According to ML-r²SCAN, monoclinic GaNi$_3$Mn (space group C2/c, No. 15) has a shear modulus of 67 GPa.

According to ML-r²SCAN, tetragonal ZnCo$_4$La$_2$Ge$_3$ (space group P$\bar{4}$m2, No. 115) has a shear modulus of 47.2 GPa.

At the ML-r²SCAN level, tetragonal Ni$_{15}$TiGe$_4$ (space group P4/mmm, No. 123) shows a shear modulus of 101 GPa.

According to ML-r²SCAN, orthorhombic Bi$_3$Y$_4$As (space group Cmmm, No. 65) has a shear modulus of 39.9 GPa.

At the ML-r²SCAN level, tetragonal Pd$_2$Sr$_2$Nd (space group I4/mmm, No. 139) shows a shear modulus of 16.4 GPa.

According to ML-r²SCAN, orthorhombic Ir$_2$LuB$_2$ (space group Fddd, No. 70) has a shear modulus of 50 GPa.

At the ML-r²SCAN level, Sc2CoSn (space group Fm-3m) shows a shear modulus of 42.5 GPa.

At the ML-r²SCAN level, orthorhombic MoCs$_2$O$_4$ (space group Pnma, No. 62) shows a shear modulus of 9.3 GPa.

At the ML-r²SCAN level, monoclinic Co$_4$ZnP$_4$S$_{15}$ (space group Pc, No. 7) shows a shear modulus of 25.7 GPa.

According to ML-r²SCAN, triclinic As$_7$PO$_{20}$ (space group P1, No. 1) has a shear modulus of 74 GPa.

According to ML-r2SCAN+rVV10, SmFe2Si2 (space group I4/mmm, No. 139) has a shear modulus of 75 GPa.

At the ML-r²SCAN level, orthorhombic Bi$_2$CrTi$_8$ (space group Immm, No. 71) shows a shear modulus of 47.9 GPa.